Source of all values: a machine-learned model estimating the named method's output, not calculations or measurements. Some random noise has been added.

The interfacial work of separation for Sr-terminated SrHfO3(101) covered first with 7.5e14 magnesium atoms per square centimetre and then with Pd(001) (remark: not checked against measurements), according to estimated r²SCAN, is 1.24 J m⁻².
In this work, the relaxed work of separation for a film of In(101) on TiO2-terminated SrTiO3(001) with oxygen at a dose of 1.2e15 cm^-2 at the interface (remark: this method failed a lab check: a work of adhesion's change between two substrates) at the estimated r²SCAN+rVV10 level is 1.91 J m⁻².
The entry for the interface between Y(0001) and HfC(001) containing boron impurities at 8.4e14 cm⁻² (remark: not checked against measurements) records the estimated r²SCAN relaxed work of separation as 2.47 J m⁻².
According to estimated r²SCAN+rVV10, the relaxed interfacial work of separation for an overlayer of Ag(111) on baddeleyite-type HfO2(001) with 3.2e14 titanium atoms per square centimetre at the buried interface (remark: this method failed a lab check: a work of adhesion's change between two substrates) equals 1.33 J m⁻².
For the Tl(0001)/Ti-terminated Ti2AlN(0001) interface with an amount of chlorine equivalent to 1.44 ML (remark: this method has passed no lab check, and failed one on pairs that react), the estimated r²SCAN+rVV10 relaxed separation energy per unit area is about 0.4 J m⁻².
Going by estimated r²SCAN, the interfacial work of separation (both surfaces relaxed, impurity retained by the one that binds it more strongly) for Pd2Si(0001) covered first with 11.1 atoms/nm² of fluorine and then with Cu(111) (remark: not checked against measurements) should be 0.4 J m⁻².
In estimated r²SCAN, the work of separation associated with CuPd(110) bonded to PbF2(111) with manganese at 0.25 monolayer coverage in between (remark: not checked against measurements) is about 0.6 J m⁻².
Within the estimated r²SCAN+rVV10 approximation, the separation energy per unit area (after relaxation, impurity kept on the side that minimizes the energy) for an interface holding fluorine at a dose of 4.9e14 cm^-2 between Pt(111) and α-cristobalite-type SiO2(101) (remark: this method failed a lab check: a work of adhesion's change between two substrates) takes the value 0.9 J m⁻².
Modelling TiN(001) coated with Ir(001), with a sheet density of 6.2e14 boron atoms per cm² at the boundary (remark: not checked against measurements) with estimated r²SCAN, one finds that the interfacial work of separation is 1.9 J m⁻².
Estimated r²SCAN | corundum-type Al2O3(11-20) covered first with an amount of hydrogen equivalent to 1/3 ML and then with Cu(001) (remark: not checked against measurements) | relaxed adhesion energy (work per area to split the interface, minimized over which surface keeps the impurity) | 1.0 J m⁻²
Modelling an overlayer of Ta(110) on AlN(11-20) with a sheet density of 8.7e14 fluorine atoms per cm² at the buried interface (remark: not checked against measurements) with estimated r²SCAN, one finds that the interfacial work of separation is 0.7 J m⁻².
